# Values estimated by a neural network for real and hypothetical materials (not calculations)

| Crystal | Symmetry | Method | Remark | Predicted VBM–CBM gap [eV] |
|---|---|---|---|---|
| AmWMn5 intermetallic | P-1, no. 2 | ML-HSE | - | 0.00 |
| HfVO3 | Pna21 | ML-HSE | - | 3.02 |
| cesium sodium thallium fluoride (CsNa3Tl6F10) | P21/m, no. 11 | ML-HSE | - | 3.67 |
| Bi3Ge4O12 | Im-3, no. 204 | ML-HSE | - | 0.00 |
| cesium cobalt tin hydride (CsCoSnH6) | C2, no. 5 | ML-HSE | - | 2.19 |
| PtBrSe | Pm-3n, no. 223 | ML-HSE | - | 0.00 |
| lithium cobalt aluminum fluoride (LiCo2AlF8) | Cc, no. 9 | ML-HSE | - | 5.17 |
| MnGe27Te3Se4 | P21/m, no. 11 | ML-HSE | - | 0.36 |
| francium aluminum oxide (FrAlO2) | I-42d, no. 122 | ML-G0W0 with spin-orbit coupling | - | 6.27 |
| Hf2O2SeS | P4mm | ML-HSEsol | - | 1.67 |
| rubidium dysprosium thallium telluride (RbDy3Tl2Te12) | P63, no. 173 | ML-DD-r²SCANH with spin-orbit coupling | 4f levels left out | 0.85 |
| zinc indium thallium oxide (Zn3InTlO6) | P2, no. 3 | ML-HSE06 with spin-orbit coupling | - | 1.85 |
| promethium copper sulfide (Pm6CuS5) | C2/m, no. 12 | ML-HSE | 4f levels left out | 0.00 |
| manganese tin oxide (Mn3SnO6) | Pc, no. 7 | ML-HSE | - | 1.77 |
| barium neptunium oxide (Ba2NpO4) | I4/mmm, no. 139 | ML-HSE | - | 2.75 |
| tantalum titanium oxide (Ta3TiO8) | Cm, no. 8 | ML-HSE | - | 0.59 |
| magnesium zinc selenide (Mg3ZnSe4) | P-43m, no. 215 | ML-HSEsol | - | 3.19 |
| Li7Sc8Si6Ge6Rh7 | P-1, no. 2 | ML-HSE | - | 0.15 |
| lithium tin selenide (Li4Sn3Se8) | I-4m2, no. 119 | ML-DD-RSH-CAM with spin-orbit coupling | - | 2.14 |
| C22H40N6NiO2 | P-1, no. 2 | ML-DD-r²SCANH with spin-orbit coupling | - | 5.63 |
| silver manganese selenide (AgMn2Se4) | Fd-3m, no. 227 | ML-HSE | - | 0.00 |
| K15Cu6Sb4I12Cl18 | Cmm2, no. 35 | ML-HSE | - | 0.79 |
| Ga2GeO5 | Cm, no. 8 | ML-HSE | - | 4.26 |
| TaRuO4 | C2/c | ML-HSE | - | 1.41 |